formula	space group	case	theory	result
tetragonal Sr2RhH5	I4mm	temperature: 300	ML-r²SCAN	isotopically pure average lattice thermal conductivity at 300 K (r2SCAN, BTE) 4.6 W m⁻¹ K⁻¹
orthorhombic BaTa2O6	Pbam	at 300 K	ML-r²SCAN	isotopically pure lattice thermal conductivity 4.6 W m⁻¹ K⁻¹
tetragonal CaSr2F6	I4/mmm	at 300 K	ML-r²SCAN	isotopically pure lattice thermal conductivity 5.6 W m⁻¹ K⁻¹
orthorhombic HfSi7O16	Cmmm	temperature: 300	ML-r²SCAN	isotopically pure average lattice thermal conductivity at 300 K (r2SCAN, BTE) 31.6 W m⁻¹ K⁻¹
K2PtTe2	Immm	-	ML-r²SCAN	isotopically pure average lattice thermal conductivity at 300 K (r2SCAN, BTE) 1.97 W m⁻¹ K⁻¹
hexagonal K6InSe4Cl	P63mc	at 300 K	ML-r2SCAN+rVV10	isotopically pure lattice thermal conductivity 0.54 W m⁻¹ K⁻¹
orthorhombic LiZnScO3	C2221	-	ML-r²SCAN	isotopically pure average lattice thermal conductivity at 300 K (r2SCAN, BTE) 9.0 W m⁻¹ K⁻¹
monoclinic InAsTe3	C2/m	temperature: 300	ML-r²SCAN	isotopically pure average lattice thermal conductivity at 300 K (r2SCAN, BTE) 0.81 W m⁻¹ K⁻¹
tetragonal Ba5(AsO4)3F	P-421m	at 300 K	ML-r²SCAN	isotopically pure lattice thermal conductivity 0.93 W m⁻¹ K⁻¹
monoclinic Ra3Al2S6	P21/c	at 300 K	ML-r2SCAN+rVV10	isotopically pure lattice thermal conductivity 0.74 W m⁻¹ K⁻¹
monoclinic Al2Ge12Bi4Se21	Pm	at 300 K	ML-r2SCAN+rVV10	isotopically pure lattice thermal conductivity 1.07 W m⁻¹ K⁻¹
PbInS4	P4/nbm	at 300 K	ML-r2SCAN+rVV10	isotopically pure lattice thermal conductivity 1.15 W m⁻¹ K⁻¹
tetragonal ScAlP2	I-42d	at 300 K	ML-r²SCAN	isotopically pure lattice thermal conductivity 14.4 W m⁻¹ K⁻¹
monoclinic MgCd2Te3	Cc	at 300 K	ML-r2SCAN+rVV10	isotopically pure lattice thermal conductivity 3.6 W m⁻¹ K⁻¹
orthorhombic ordered BaSi0.75Ge0.25N2	Pmmm	-	ML-r2SCAN+rVV10	isotopically pure average lattice thermal conductivity at 300 K (r2SCAN, BTE) 4.1 W m⁻¹ K⁻¹
triclinic Zr2RuO6	P1	-	ML-r²SCAN	isotopically pure average lattice thermal conductivity at 300 K (r2SCAN, BTE) 7.4 W m⁻¹ K⁻¹
monoclinic K2NaSn2P3	C2/m	at 300 K	ML-r2SCAN+rVV10	isotopically pure lattice thermal conductivity 1.48 W m⁻¹ K⁻¹
orthorhombic ordered CdS0.2Se0.8	Ima2	-	ML-r2SCAN+rVV10	isotopically pure average lattice thermal conductivity at 300 K (r2SCAN, BTE) 4.6 W m⁻¹ K⁻¹
monoclinic Na3Mn2USe6	C2/m	-	ML-r2SCAN+rVV10	isotopically pure average lattice thermal conductivity at 300 K (r2SCAN, BTE) 1.56 W m⁻¹ K⁻¹
rhombohedral HgAl4P4Se	R3m	at 300 K	ML-r²SCAN	isotopically pure lattice thermal conductivity 6.9 W m⁻¹ K⁻¹
tetragonal Cd8SbAsP2I4	P-4	-	ML-r2SCAN+rVV10	isotopically pure average lattice thermal conductivity at 300 K (r2SCAN, BTE) 0.56 W m⁻¹ K⁻¹
rhombohedral KCa3RuO6	R-3c	at 300 K	ML-r²SCAN	isotopically pure lattice thermal conductivity 4.3 W m⁻¹ K⁻¹
trigonal NaInGe2Si5As2	P31m	temperature: 300	ML-r2SCAN+rVV10	isotopically pure average lattice thermal conductivity at 300 K (r2SCAN, BTE) 7.4 W m⁻¹ K⁻¹
Tl2Ca2Pb2Mg3Ge4S16	I-42d	temperature: 300	ML-r²SCAN	isotopically pure average lattice thermal conductivity at 300 K (r2SCAN, BTE) 0.43 W m⁻¹ K⁻¹